an ML model of the study of adsorption in HSE06 (starting from r²SCAN's structures) predicts that a ThMo6S8(11-20) slab in #148 has a CH3 adsorption energy (HSE06) of 0.68 eV.

ML-RPBE predicts that a Sc15Zn24Co15Cu16(100) slab in #71 has a N adsorption energy (RPBE) of -1.48 eV.

ML-RPBE predicts that a CoSn3(111) slab in #136 has a N adsorption energy (RPBE) of 0.77 eV.

ML-DFT (r2SCAN) predicts that a BaPrAuS3(001) slab in #2 has a r²SCAN adsorption energy of H of 0.85 eV.

an ML model of the study of adsorption in HSE06+D4 (starting from r²SCAN's structures) predicts that a Ca4Ag3Ga(012) slab in #25 has a hydrogen adsorption energy E_ads at the HSE06-D4 level of -0.64 eV.

an ML model of the study of adsorption in HSE06+D4 (starting from r²SCAN's structures) gives an Y11Si2Ni7(111) slab in #129 a HSE06-D4 adsorption energy of OH of -2.63 eV.

ML-RPBE predicts that a PdAuSb4(10-2) slab in #14 has a N adsorption energy (RPBE) of 1.68 eV.

ML-RPBE gives the (100) surface of GdBiSn2 in Pnma a S adsorption energy (RPBE) of -1.23 eV.

ML-DFT (r2SCAN) gives a L21 Co2HfAl(110) slab a r²SCAN adsorption energy of O of -2.18 eV.

an ML model of the study of adsorption in HSE06 (starting from r²SCAN's structures) predicts that a SrZr(BO3)2(01-12) slab in #148 has an OH adsorption energy (HSE06) of 2.30 eV.

an ML model of the study of adsorption in HSE06+D4 (starting from r²SCAN's structures) gives the (10-14) surface of SmMgAs in P63/mmc a hydrogen adsorption energy E_ads at the HSE06-D4 level of -1.09 eV.

ML-RPBE predicts that the (001) surface of Ti4TaAl3 in Pmm2 has a H adsorption energy (RPBE) of -0.73 eV.

an ML model of the study of adsorption in HSE06+D4 (starting from r²SCAN's structures) predicts that a Sr2Pd(001) slab in #107 has an oxygen adsorption energy E_ads at the HSE06-D4 level of -2.13 eV.

an ML model of the study of adsorption in HSE06 (starting from r²SCAN's structures) predicts that an Al4SnO8(20-1) slab in #12 has an OH adsorption energy (HSE06) of 1.65 eV.

an ML model of the study of adsorption in HSE06+D4 (starting from r²SCAN's structures) predicts that a TiSb(10-10) slab in #194 has a HSE06-D4 adsorption energy of CO of -1.92 eV.

ML-DFT (r2SCAN) predicts that a CuCd3(0001) slab in #187 has a r²SCAN adsorption energy of S of -0.68 eV.

an ML model of the study of adsorption in HSE06 (starting from r²SCAN's structures) gives a MnNi8Al2(110) slab in #12 a HSE06-calculated nitrogen adsorption energy ΔE_N of -0.63 eV.

ML-DFT (r2SCAN) gives a Ga2SbSe(211) slab in #123 a ΔE_NH3* (r2SCAN) of -0.80 eV.

ML-RPBE predicts that a CuZn2Te3(10-10) slab in #156 has a CO adsorption energy using the revised PBE functional of Hammer, Hansen and Nørskov of -0.35 eV.

ML-DFT (r2SCAN) predicts that a MgPt2(10-10) slab in #164 has a r²SCAN adsorption energy of H of -0.77 eV.

ML-RPBE predicts that the (21-31) surface of Au2BiSb3 in R-3 has a C adsorption energy (RPBE) of 4.17 eV.

ML-RPBE predicts that a Ta2C(001) slab in #62 has a N adsorption energy (RPBE) of -2.35 eV.

ML-RPBE predicts that a Sb16Al3(11-26) slab in #166 has a N adsorption energy (RPBE) of 0.58 eV.

ML-RPBE gives a LaGa11(210) slab in #141 a H adsorption energy (RPBE) of 0.11 eV.

an ML model of the study of adsorption in HSE06+D4 (starting from r²SCAN's structures) predicts that a Sr3Ti4W6N11(001) slab in #4 has a hydrogen adsorption energy E_ads at the HSE06-D4 level of -0.81 eV.

ML-RPBE predicts that a ZnGa2(101) slab in #123 has a H adsorption energy (RPBE) of 0.45 eV.

ML-DFT (r2SCAN) gives an InGaO(001) slab in #14 a ΔE_OOH* (r2SCAN) of 3.33 eV.

ML-RPBE predicts that an Y4In2N(001) slab in #139 has a H adsorption energy (RPBE) of -0.03 eV.

an ML model of the study of adsorption in HSE06 (starting from r²SCAN's structures) gives a Ta16CuSi4C8Se8(0001) slab in #194 a HSE06-calculated oxygen adsorption energy ΔE_O of 2.91 eV.

ML-DFT (r2SCAN) gives a Co2PO3(001) slab in #4 a r²SCAN adsorption energy of H of -0.12 eV.

ML-DFT (r2SCAN) gives the (001) surface of Sc6Nb3Te8O12 in P4/mcc a r²SCAN adsorption energy of N of 1.24 eV.

ML-RPBE gives a Ta2CrFe3(0001) slab in #166 a H adsorption energy (RPBE) of -0.73 eV.